Surrogate-model predictions

surrogate r²SCAN+rVV10 gives Fd-3m LaPt2(110) on Ia-3 AgSbF6(110) (remark: this method failed a lab check: work of separation) a work of separation W$_{sep}$ of 4.04 J/m^2.
surrogate r²SCAN+rVV10 gives copper(I) sulfide (101) grown on K$_{2}$MgH$_{4}$(001) a work of separation W$_{sep}$ of 0.62 J/m^2.
surrogate r²SCAN+rVV10 predicts that Fm-3m Th(100) on P63mc CdS(10-10) (remark: this method failed a lab check: work of separation) has a work of separation W$_{sep}$ of 1.58 J/m^2.
surrogate r²SCAN+rVV10 predicts that AlTi$_{4}$N$_{3}$(0001) grown on zirconium molybdate (20-1) (remark: this method failed a lab check: work of separation) has a work of separation W$_{sep}$ of 4.41 J/m^2.